Estimated by a model fitted to DFT

Fe on Al's site next to Na on Al's site in theta-Al2O3 (space group C2/m) was studied in ML-estimated hybrid DFT (HSE06) (remark: shallow levels aren't counted), where its transition level above valence band (-2/-3) equals 5.14 eV.

Within surrogate DFT (r2SCAN), migration of the O_Ge–v_Ge pair in cubic Ge (space group Fd-3m, No. 227) (diamond-cubic, q = -1) is found to have a migration barrier of 1.18 eV.

Within estimated hybrid DFT (HSE06), Te_C–Ge_Si in 4H-SiC is found to have a binding energy (positive if they attract) (Fermi level at the conduction band's bottom) of -0.04 eV.

Within ML-estimated hybrid DFT (HSE06), Ge_Si–Fe_Si in alpha-quartz SiO2 (remark: shallow levels aren't counted) is found to have a transition level above valence band (+1/0) of 0.89 eV.

Be_i–Hf_Si in sinoite (Si2N2O) was studied in surrogate hybrid DFT (HSE06), where its binding energy (positive if they attract) (between neutral defects) equals 1.2 eV.

Within ML-hybrid DFT (HSE06), Hf_W–Ca_W in 2H-WS2 is found to have a binding energy (positive if they attract) (Ca_W(-2) + Hf_W(-1) → Ca_W–Hf_W(-3)) of -0.61 eV.

Y_Zn–Sc_Zn in wurtzite ZnO (space group P6_3mc, No. 186) was studied in ML-predicted hybrid DFT (HSE06), where its binding energy (positive if they attract) (Sc_Zn(+1) + Y_Zn(+1) → Sc_Zn–Y_Zn(+2)) equals -0.4 eV.

Zn_Si–Mg_Si in zircon-type HfSiO4 was studied in estimated hybrid DFT (HSE06), where its binding energy (positive if they attract) (Mg_Si(-2) + Zn_Si(-2) → Mg_Si–Zn_Si(-4)) equals -1.46 eV.